Compound  Space group  Case  Method  Remark  Result
Cu2MnSnS4  I-42m  at 300 K  ML-r2SCAN meta-GGA  -  four phonon percent of heat carrying phonons scattering 19.2
Rb2OsOCl5  No. 107  -  ML-r2SCAN+rVV10  -  volume 25.8 Å³ per atom
Ba2ZrSnO6  No. 225  -  ML-r2SCAN meta-GGA  -  electron density of states mass 0.72 m_e
Ba2Mg2Zn4O9  No. 156  -  ML-r2SCAN meta-GGA  -  longitudinal sound speed 5.68 km/s
K8Na6LiCuSi16  No. 14  -  ML-HSE06 hybrid DFT  -  estimated least direct gap 1.82 eV
Ba2BiSbO6(01-12) on top of ScAlN2(010) [wurtzite (10-10)]  -  -  ML-r2SCAN+rVV10  -  interface dipole -0.53 eV
La16Ni7CoO32  No. 10  300 K  ML-r2SCAN+U  -  tunnelling percent of conductivity 24.2
Ca8As3IrO19  No. 115  -  ML-r2SCAN+U  -  magnetisation 0.015 T
Mn3FeS4  P-43m  -  ML-r2SCAN meta-GGA  -  permittivity at 633 nm (ε1) 6.5
SrCa2As2  No. 164  -  ML-r2SCAN+rVV10  -  electron mass (in the ab plane) 0.60 m_e
La2ScBa4Sb3  P-4m2  -  ML-r2SCAN meta-GGA  -  estimated band gap with spin-orbit coupling 0.00 eV
Er3Pd7P4  C2/m  -  ML-r2SCAN meta-GGA  -  Young's modulus 153 GPa
AuPO4  No. 82  -  ML-r2SCAN meta-GGA  -  electron mass (in the ab plane) 4.0 m_e
LaPd2Au2Zn  No. 65  -  ML-r2SCAN meta-GGA  -  highest plasma frequency 6.10 eV
Hf5Rh  No. 12  -  ML-r2SCAN meta-GGA  probably metallic, and in good metals electrons carry most of the heat  minimum lattice thermal conductivity 0.587 W/(m K)
ordered Ca1.5Sr1.5SbN  No. 194  -  ML-r2SCAN+rVV10  -  estimated least direct gap slope with log volume 1.83 eV